Estimated by a model fitted to DFT

We ran ML-estimated r2SCAN+rVV10 on marcasite-type nickel diantimonide (010) with a MoSi2-type TaNi$_{2}$(110) overlayer and found that its work of separation is 2.6 J/m².